Estimates from a network trained on simulations (not first-principles results).

ML-r2SCAN predicts that amorphous SiO2–HfO2 (69 mol% SiO2, 31 mol% HfO2) (remark: a learned potential made the glass) has a predicted energy gap including band tails of 4.54 eV.
ML-HSE06 predicts that amorphous Si60Mg40 oxynitride with 28% N (remark: a learned potential made the glass) has a predicted energy gap including band tails of 4.32 eV.
ML-HSE06 predicts that amorphous Se42Mg40La9Ta9 oxide (remark: a learned potential made the glass) has a predicted energy gap including band tails of 4.71 eV.
ML-r2SCAN predicts that amorphous Ga0.68Y0.32O0.75N0.5 (remark: a learned potential made the glass) has a predicted energy gap including band tails of 2.60 eV.
ML-HSE06 gives amorphous Si7As41Se52 (at.%) (remark: a learned potential made the glass) a predicted band gap (tail states excluded) of 2.26 eV.
ML-HSE06 gives amorphous Si69Cr16Ti15 oxynitride with 17% N (remark: a learned potential made the glass) a predicted energy gap including band tails of 3.44 eV.
ML-r2SCAN predicts that amorphous Si74Mg26 oxide (remark: a learned potential made the glass) has a predicted energy gap including band tails of 4.45 eV.
ML-r2SCAN+D3 predicts that amorphous Sb5As10Te85 (remark: a learned potential made the glass) has a predicted band gap (tail states excluded) of 0.85 eV.
ML-HSE06 predicts that amorphous Ga4Ge2As31Se63 (at.%) (remark: a learned potential made the glass) has a predicted band gap (tail states excluded) of 2.16 eV.
ML-r2SCAN+D3 predicts that amorphous As41Si14S45 (remark: a learned potential made the glass) has a predicted band gap (tail states excluded) of 2.01 eV.
ML-HSE06 predicts that amorphous (Al2O3)0.504(SiO2)0.425(La2O3)0.071 (remark: a learned potential made the glass) has a predicted energy gap including band tails of 5.50 eV.
ML-r2SCAN predicts that silicon scandium oxynitride glass (Si₀.₉₄Sc₀.₀₆O₁.₁₉₉N₀.₅₁₄) (remark: a learned potential made the glass) has a predicted energy gap including band tails of 3.31 eV.